# A fitted model's guesses for known or invented materials

Calculations on CaBa₂B₂S₆ in C2/m, No. 12 with ML-HSE06 hybrid DFT yield an optical index n of 2.09.
Calculations on Al₂InAs₃ in Cc, No. 9 with ML-r²SCANh, of the electrons alone, at long wavelengths yield an optical index n of 2.98.
Calculations on NbLaO₄ in P2/c, No. 13 with ML-r²SCANh, of the electrons alone, at long wavelengths yield an optical index n of 2.09.
With ML-HSE06 hybrid DFT, we obtain for K4MoO2N2 in P-1 an optical index n of 1.73.